These calculated values have been blurred a little, so none is exact

Task: estimate the approximate HSE06 result for the Al_Ga-N_O pair in β-Ga2O3.
Answer: binding energy with the Fermi level at the conduction band's bottom 0.05 eV

Q: What does approximate HSE06 give for a Ca atom occupying an Al site next to a Mg_Al substitution in α-Al2O3?
A: The 0/-1 thermodynamic level (from VBM) is 1.36 eV.

Task: estimate the approximate HSE06 result for a single H interstitial and a single N atom replacing O on neighbouring sites in monoclinic HfO2.
Answer: energy gain upon N_O(+1) + H_i(+1) → N_O–H_i(+2) 0.84 eV

Q: What does approximate HSE06 give for C on N's site next to interstitial F in wurtzite GaN in P63mc (remark: C_N–F_i(+1) can rearrange into a lower defect; the host may rearrange around C_N–F_i(+1); C_N–F_i can rearrange into a lower defect)?
A: The ε(+1/0) − E_V is 0.82 eV.

Q: What does approximate r2SCAN give for Bi substituting Si and migrating via a Si vacancy in charge state -2 in SiC in P63mc (4H, unpaired electrons: 1)?
A: The activation energy for migration (within the (0 0 1) plane) is 3.23 eV.

Q: What does approximate HSE06 give for H at an interstitial site and the H_i defect side by side in w-AlN?
A: The pair binding energy at total charge -2 is -0.08 eV.

Task: estimate the approximate HSE06 result for the Ge_Zr-Sr_Zr pair in monoclinic ZrO2 (remark: the host may rearrange around Ge_Zr–Sr_Zr(+1); a lower state of Ge_Zr–Sr_Zr(+1) may be missing; the host may rearrange around Ge_Zr–Sr_Zr(0)).
Answer: ε(+1/0) − E_V 0.58 eV

Q: What does approximate HSE06 give for the Sn_Si-Fe_i pair in silicon?
A: The defect-pair binding energy for Sn_Si(0) + Fe_i(+1) → Sn_Si–Fe_i(+1) is 0.1 eV.

Task: estimate the approximate r2SCAN result for interstitial As diffusion in GaP in F-43m (zinc-blende, charge -1).
Answer: hopping barrier for long-range diffusion (in all three dimensions) 0.95 eV